Machine-learning estimates, not calculations

{"compound": "baddeleyite-type hafnium(IV) oxide", "system": "As_O–Ni_i pair", "method": "surrogate HSE06", "binding energy (positive if they attract) (As_O(+1) + Ni_i(+2) → As_O–Ni_i(+3)) [eV]": 0.56}